Surrogate-model predictions

Calculations on the Al_C-As_Si complex in 4H-SiC with estimated HSE06 yield a binding energy of the complex formed via Al_C(0) + As_Si(+1) → Al_C–As_Si(+1) of 0.77 eV.